Pd5B2 on 6H-SiC(0001); ML-r2SCAN meta-GGA; interfacial energy: 1.3 J m⁻²
BeTe(001)–Mo2N interface; ML-r2SCAN meta-GGA; interfacial energy: 1.1 J m⁻²
AlAs(110)–Ni2Si interface; ML-r2SCAN meta-GGA; interfacial energy: 1.5 J m⁻²
TiCr2 on c-BN(110); ML-r2SCAN meta-GGA; interfacial energy: 3.0 J m⁻²
AlGaSb2(001)–Zn interface; ML-r2SCAN meta-GGA; interfacial energy: 0.6 J m⁻²
BeTe(110)–Ti2Ga interface; ML-r2SCAN meta-GGA; interfacial energy: 0.7 J m⁻²
AlN(000-1)–V3Sb interface; ML-r2SCAN meta-GGA; interfacial energy: 2.3 J m⁻²
O-terminated diamond(111)–ZrNi3 interface; ML-r2SCAN meta-GGA; interfacial energy: -4.2 J m⁻²
ZnO(0001)–ZrGe2 interface; ML-r2SCAN meta-GGA; interfacial energy: -2.6 J m⁻²
AlGaSb2(001)–AgZn interface; ML-r2SCAN meta-GGA; interfacial energy: 0.6 J m⁻²
Ge(110)–YRh2 interface; ML-r2SCAN meta-GGA; interfacial energy: 0.0 J m⁻²
CdSe(000-1)–YPd3 interface; ML-r2SCAN meta-GGA; interfacial energy: 0.1 J m⁻²
Nb4N5 on 3C-SiC(110); ML-r2SCAN meta-GGA; interfacial energy: 2.2 J m⁻²
Si(001)–ScAs interface, with interfacial Al; ML-r2SCAN meta-GGA; interfacial energy: 1.2 J m⁻²
AlN(000-1)–Pt7Cu interface; ML-r2SCAN meta-GGA; interfacial energy: 1.4 J m⁻²
β-Ga2O3(-201)–YB12 interface; ML-r2SCAN meta-GGA; interfacial energy: -1.2 J m⁻²